Rough figures, taken from calculations and perturbed at random

Within approximate HSE06, the O–O complex (O_C–O_C) in cubic diamond (carbon) is found to have a complex binding energy for neutral defects (positive if bound) of 4.83 eV.
The Hf–Y complex (Hf_Ge–Y_Ge) in α-quartz germanium dioxide (P3₁21) was studied in approximate HSE06 (remark: Hf_Ge–Y_Ge(-1) is lower with its parts further apart; Y_Ge can rearrange into a lower defect), where its complex binding energy for Fermi energy at mid-gap (positive if bound) equals -0.28 eV.